Learned estimates of DFT results for possibly hypothetical materials (not simulated directly):

BaNi₂Si₂ (P2₁3); ML-r²SCAN+rVV10; shear modulus 44 GPa
a-Ga₀.₅Ti₀.₅O₁.₀₇N₀.₄₆/GaN; ML-r²SCAN with hybrid band edges (remark: a learned potential made the glass; this method failed a lab check); conduction-band offset ΔE_c (Ga₀.₅Ti₀.₅O₁.₀₇N₀.₄₆ minus GaN) 0.6 eV
Pd(111)/monolayer BiOI; ML-r²SCAN+rVV10; unrelaxed separation energy per unit area 0.9 J m-2
Si in hcp Co at 500 K; ML-DFT-r2SCAN; free energy of solute segregation to grain boundaries -0.3 eV
amorphous S37Te63; ML-r²SCAN+rVV10 (remark: a learned potential made the glass); tensile modulus 18 GPa
a-Sc₀.₅Si₀.₄₂Ta₀.₀₈O₁.₀₉N₀.₄₇; ML-DFT-HSE06 (remark: a learned potential made the glass); estimated band gap including tail states 4.1 eV
K₂CaCdP₂ (Pmc2₁); ML-r²SCAN+rVV10; shear modulus 21 GPa
Y₃SnN₄F (I4/mcm), (4 1 1)-oriented surface; ML-DFT-r2SCAN; ionization potential (IP) 4.1 eV
FrCsSe₃ (Cm), substitutional iodine on the selenium site (ISe); ML-DFT-HSE06 (remark: further charges may be stable); (0/+) donor level above the valence band 0.6 eV
Mg₈TiNb₄Zn₂Cl₁₆O₆ (R3m); ML-r²SCAN+U; estimated band-gap energy 1.1 eV
Y₃Pt₈Ga₃ (Immm), (0 1 1)-oriented surface; ML-r²SCAN+rVV10; surface energy σ 1.7 J m-2
HfAl6In4Fe2 (Cmcm); ML-DFT-r2SCAN; ħω_p 2.8 eV
Sr₄Ni (Cmcm), neutral missing nickel atom (VNi), Ni-rich growth conditions; ML-DFT-r2SCAN; defect formation enthalpy ΔH_f 0.1 eV
Pd5Te (C2/m); ML-DFT-r2SCAN; estimated band-gap energy 0.0 eV
Rh(111)/rutile-structured MgF₂(100) stack; ML-r²SCAN+rVV10 with HSE06 band edges; E_c − E_F at the interface 3.1 eV
Y₉Sc₂Al₃S₂₁ (R3); ML-DFT-HSE06; estimated band-gap energy 3.2 eV